Estimated by a model fitted to DFT

monoclinic HfO2 (P21/c), Cd on Hf's site next to Li on Hf's site; ML-predicted HSE06 hybrid DFT; binding energy (positive if they attract) (Cd_Hf(0) + Li_Hf(0) → Cd_Hf–Li_Hf(0)): 1.05 eV